Estimates, from a fitted model

Columns: ML-estimated elastic constant C12 [GPa]; ML-estimated modulus of elasticity [GPa]; ML-estimated formation enthalpy [eV/at.]
Ag$_{5}$In$_{3}$Se$_{10}$Tl$_{2}$ = 41.3, 37, -0.36
BaTa2Pb3O9 = 76, 130, -2.42
CeSi6 = 51, 140, -0.26
Tb<sub>2</sub>TiRuO<sub>7</sub> = 135, 200, -3.05
CsTi = 5.2, 11, 0.19
K$_{1.78}$S$_{0.1}$Se$_{0.9}$ = 11.9, 23, -1.33
Mo3Sb5.27Te1.73 = 72, 160, -0.17
CdH$_{3}$Rb = 16.0, 35, -0.13
Nd$_{2}$O$_{4}$Zn = 105, 150, -3.17
Bi$_{1.96}$Ga$_{0.04}$Te$_{2}$S = 24.7, 47, -0.23
GaS$_{4}$V = 9.2, 38, -0.80
Zn0.98Cu0.02F2 = 93, 100, -2.63
Ga$_{2}$Ge$_{3}$Mg$_{3}$O$_{12}$ = 108, 200, -2.45
Li$_{8}$Pt$_{0.99}$Pd$_{0.01}$O$_{6}$ = 61, 140, -1.86
Ba$_{3}$Mn$_{2}$O$_{13}$Sb$_{2}$Te = 78, 130, -2.29
F$_{6}$GeZn = 11.0, 67, -2.74
Fe$_{6}$O$_{11}$Si = 130, 180, -1.92
cubic PbMg$_{0.1}$Ta$_{0.9}$O$_{3}$ [Pm$\bar{3}$m, cubic] = 95, 180, -2.40
Zn3Sc2Ge3O12 = 115, 180, -2.47
CuMg$_{0.3}$Nb$_{0.7}$O$_{3}$ = 90, 130, -2.10
hexagonal IrN [P6$_{3}$mc, hexagonal] = 235, 290, 0.23
MoW2O6 = 248, 270, -2.06
DyAu2B2C = 133, 160, -0.35
Cr$_{2}$O$_{8}$Sn = 25.8, 53, -1.61